Calculated results with some random noise added

* α-Al2O3, 1NN complex of the Al vacancy with a single La atom replacing Al: approximate HSE06 (remark: La_Al–v_Al(-3) may not be converged; La_Al–v_Al can rearrange into a lower defect; v_Al can rearrange into a lower defect) equilibrium binding energy at mid-gap 0.57 eV
* wurtzite GaN (P63mc), nearest-neighbor pair of a fluorine atom at an interstitial site and substitutional arsenic on the nitrogen sublattice: approximate HSE06 (remark: the host may rearrange around As_N–F_i(+1); As_N–F_i can rearrange into a lower defect; the host may rearrange around As_N–F_i(+3)) +3/+1 level relative to the VBM 0.65 eV
* HfO2 (Pca21), substitutional Sc on the Hf sublattice paired with Sc at a Hf site: approximate HSE06 binding energy (positive if they attract) (between neutral defects) 0.98 eV
* HfZrO4 (Pc), vacancy on the O sublattice as a nearest neighbour of N on the O sublattice, an ordered alloy: approximate HSE06 (remark: the host may rearrange around N_O–v_O(+7); N_O–v_O(+7) may not be converged; N_O–v_O(+5) may not be converged; a level of N_O–v_O may be missing) ε(+7/+5) − E_V 1 eV
* 4H-SiC, O on C's site next to P on C's site: approximate HSE06 binding energy of the +1 complex 0.94 eV